Estimated by a model fitted to DFT

Within surrogate r2SCAN+rVV10, Fm-3m Ag(111) on Pm-3m Sr3SnO(110) is found to have a work of separation W_sep of 0.98 J m-2.
Within surrogate r2SCAN+rVV10, Pm-3m TmMg(100) on I-42m NiSi3P4(100) (remark: this method failed a lab check: work of separation) is found to have a work of separation W_sep of 3.62 J m-2.
magnesium oxide (110) covered by ruthenium aluminide (110) was studied in surrogate r2SCAN+rVV10 (remark: this method failed a lab check: a work of adhesion's change between two substrates), where its work of separation W_sep equals 2.2 J m-2.
C2/m Nb2Se(001) on P63/mmc PdTe(10-10) was studied in surrogate r2SCAN+rVV10, where its work of separation W_sep equals 0.88 J m-2.